ML estimates for real and hypothetical materials (not simulated directly)

We ran ML-r2SCAN+rVV10 on melt-quenched amorphous Si₁₆.₆Al₁₁.₉B₁₀O₅₂.₂N₉.₂ (remark: a learned potential made the glass) and found that its Young's modulus is 88 GPa.

When orthorhombic antiperovskite Sr₃SiO is calculated with ML-r²SCAN (remark: without LO-TO splitting), the highest zone-center phonon frequency is 367 cm⁻¹.

We ran ML-HSE on Mg replacing Cu in ordered CuGaSe₀.₅S₁.₅ (C2) (remark: further charges may be stable) and found that its transition level above valence band (+1/0) is 1.92 eV.

When N on O's site in Ca4Al6O13 (I-43m) is calculated with ML-r2SCAN with HSE06 band edges (remark: further charges may be stable), the transition level above valence band (+1/0) is 0.90 eV.

We ran ML-r²SCAN on Zn₂SiNi₃O₇ (P-42₁m) and found that its electronic permittivity is 4.29.

We ran ML-HSE on a (0001)-oriented SbBr₃ surface (R-3) (from the bulk band edges) and found that its ionization potential is 6.91 eV.

When the (001) surface of SrBeF4 (I41/a) is calculated with ML-r²SCAN, the surface energy is 0.50 J/m².

We ran ML-HSE06+SOC on the GaAs/In₀.₀₆₂₅Ga₀.₉₃₇₅As heterojunction (substrate: GaAs(001)) (remark: this method failed a lab check) and found that its hole barrier from the first layer into the second is -0.03 eV.